Estimated by a model fitted to DFT

According to ML-predicted HSE06, an Ag_Hf substitution next to P at a Hf site in monoclinic HfO2 has a reaction energy gain for Ag_Hf(-3) + P_Hf(-3) → Ag_Hf–P_Hf(-6) of -1.05 eV.
According to ML-estimated HSE06, the As_O-C_N complex in orthorhombic Si2N2O has a reaction energy gain for As_O(-1) + C_N(-1) → As_O–C_N(-2) of -0.54 eV.
At the surrogate HSE06 level, an extra, interstitial N atom beside a C atom at an interstitial site in α-quartz SiO2 shows a stabilization energy of the pair in C_i(+1) + N_i(+1) → C_i–N_i(+2) of 1.63 eV.
According to surrogate HSE06, the nearest-neighbour pair of Sn on the Ti sublattice and one Mn atom in an interstitial position in anatase TiO2 (space group I41/amd) (remark: shallow levels aren't counted) has a +5/+4 level below the conduction band minimum of 2.39 eV.
According to ML-predicted HSE06, I(i) in the -1 charge state in bulk 2H-WS2 has a rate-limiting migration barrier of 1.09 eV.
At the ML-estimated HSE06 level, B on the In site paired with N substituting for O in bixbyite In2O3 (remark: shallow levels aren't counted) shows a ε(+2/+1) measured down from the conduction band edge of 0.56 eV.
At the ML-HSE06 level, a complex of a single As atom replacing In and the Cd_In substitutional defect at nearest-neighbour separation in zinc-blende InP (space group F-43m) shows a binding energy (positive if they attract) (As_In(+1) + Cd_In(-1) → As_In–Cd_In(0)) of 0.37 eV.
At the ML-HSE06 level, a sodium interstitial beside aluminum substituting for silicon in silicon shows a binding energy when E_F lies at the conduction band's bottom of 0.57 eV.
At the surrogate HSE06 level, Sc at a Si site beside a B_Si substitution in β-Si3N4 shows a binding energy of the neutral pair of 1.04 eV.
At the estimated HSE06 level, a nearest-neighbor pair of In replacing a Ge atom and Ba substituting for Ge in quartz-type GeO2 (remark: shallow levels aren't counted) shows a thermodynamic -2/-3 level above the valence band of 3.81 eV.
At the ML-estimated HSE06 level, Br on C's site next to Ga on C's site in 4H-SiC shows an equilibrium binding energy at the valence band's top of -0.41 eV.
According to ML-HSE06, a complex of a single H interstitial and the Ta-on-Ga substitution at nearest-neighbour separation in cubic GaAs has a binding energy of the pair in charge state 0 of 0.93 eV.